Estimated by a model fitted to DFT

| Compound | Symmetry | System | Functional | Remark | Result |
|---|---|---|---|---|---|
| cubic yttrium sesquioxide | Ia-3 | Fe–Sc defect pair (Fe_Y–Sc_Y) | ML-predicted HSE | - | E_bind for Fe_Y²⁺ + Sc_Y⁺ ⇌ (Fe_Y-Sc_Y)³⁺ (> 0 is attractive) -0.18 eV |
| beta-gallium sesquioxide | - | Mo–Sr defect pair (Mo_Ga–Sr_Ga) | estimated HSE | shallow levels aren't counted | (+/0) charge transition level above the VBM 2.42 eV |
| zinc-blende ZnS | F-43m | Ag–N defect pair (Ag_Zn–N_S) | estimated HSE | shallow levels aren't counted | acceptor ionization energy (0/-) 0.65 eV |
| rhombohedral yttrium oxide fluoride (YOF) | R-3m | interstitial Sb (Sb_i) diffusion, rhombohedral, charge state -1 | surrogate r²SCAN | - | migration barrier 1.14 eV |
| tetragonal tin(IV) oxide (SnO2) | P42/mnm | interstitial N (N_i) diffusion, rutile, charge state +2 | ML-predicted HSE | - | migration barrier 1.3 eV |
| wurtzite GaN | P63mc | F on N's site next to Lu on Ga's site | ML-estimated HSE | - | E_bind for Fermi energy at the conduction band edge (> 0 is attractive) 0.73 eV |
| anatase titanium(IV) oxide | I41/amd | In–H defect pair (In_Ti–H_i) | ML-predicted HSE | - | E_bind for In_Ti⁻ + H_i⁺ ⇌ (In_Ti-H_i)⁰ (> 0 is attractive) 0.15 eV |
| ceria (ceric oxide) | Fm-3m | Mg–Sn defect pair (Mg_Ce–Sn_Ce) | ML-HSE | shallow levels aren't counted | (+/0) charge transition level above the VBM 0.78 eV |
| ferroelectric orthorhombic hafnium(IV) oxide | - | N–N defect pair (N_O–N_i) | estimated HSE | - | E_bind for neutral pair from neutral constituents (> 0 is attractive) 1.8 eV |
| zinc-blende gallium monoarsenide | - | Si–Li defect pair (Si_Ga–Li_i) | estimated HSE | - | E_bind for neutral pair from neutral constituents (> 0 is attractive) -0.13 eV |
| cubic elemental silicon (Si) | Fd-3m | interstitial Co (Co_i) diffusion, diamond-cubic, charge state -1 | estimated HSE | - | migration barrier 0.38 eV |
| HfSiO4 | I41/amd | Mn on Hf's site next to Sn on Hf's site | estimated HSE | - | E_bind for Fermi energy at mid-gap (> 0 is attractive) 0.05 eV |
| bixbyite diindium trioxide | Ia-3 | C–Ni defect pair (C_O–Ni_i) | estimated HSE | - | E_bind for neutral pair from neutral constituents (> 0 is attractive) 1.16 eV |
| wurtzite aluminium nitride | - | As–Y defect pair (As_N–Y_Al) | surrogate HSE | - | E_bind for As_N²⁺ + Y_Al⁰ ⇌ (As_N-Y_Al)²⁺ (> 0 is attractive) 0.56 eV |
| quartz (silicon(IV) oxide) | P3221 | Al–Cr defect pair (Al_Si–Cr_i) | ML-predicted HSE | - | E_bind for Al_Si⁻ + Cr_i⁺ ⇌ (Al_Si-Cr_i)⁰ (> 0 is attractive) 1.41 eV |
| zinc-blende InP | F-43m | Cu on In's site next to a vacancy of In | estimated HSE | shallow levels aren't counted | (2-/3-) charge transition level above the VBM 1.19 eV |
| hexagonal lanthanum sesquioxide | P-3m1 | H–Mn defect pair (H_i–Mn_i) | ML-estimated HSE | shallow levels aren't counted | (4+/3+) charge transition level above the VBM 2.02 eV |
| diamond-cubic germanium | - | Au–Cl defect pair (Au_Ge–Cl_Ge) | ML-estimated HSE | - | E_bind for Au_Ge⁻ + Cl_Ge²⁺ ⇌ (Au_Ge-Cl_Ge)⁺ (> 0 is attractive) 2.1 eV |
| beta-trisilicon tetranitride | P63/m | N–Sn defect pair (N_Si–Sn_Si) | surrogate HSE | shallow levels aren't counted | (+/0) charge transition level above the VBM 1.33 eV |
| hexagonal germanium(IV) oxide | - | Mg–P defect pair (Mg_Ge–P_O) | surrogate HSE | - | E_bind for Mg_Ge⁰ + P_O⁺ ⇌ (Mg_Ge-P_O)⁺ (> 0 is attractive) 4.6 eV |
| 2H-moly disulfide | - | As–Ga defect pair (As_S–Ga_Mo) | surrogate HSE | - | E_bind for As_S⁰ + Ga_Mo⁰ ⇌ (As_S-Ga_Mo)⁰ (> 0 is attractive) 0.85 eV |
| B1 magnesium monoxide | - | B–Y defect pair (B_Mg–Y_Mg) | ML-predicted HSE | - | E_bind for B_Mg²⁻ + Y_Mg⁰ ⇌ (B_Mg-Y_Mg)²⁻ (> 0 is attractive) 1.84 eV |
| α-aluminum(III) oxide | - | Ca–P defect pair (Ca_Al–P_O) | surrogate HSE | - | E_bind for Fermi energy at the conduction band edge (> 0 is attractive) -0.5 eV |
| tetragonal strontium titanium trioxide | I4/mcm | Ni–Si defect pair (Ni_Sr–Si_Sr) | estimated HSE | - | E_bind for Ni_Sr⁻ + Si_Sr²⁺ ⇌ (Ni_Sr-Si_Sr)⁺ (> 0 is attractive) 0.34 eV |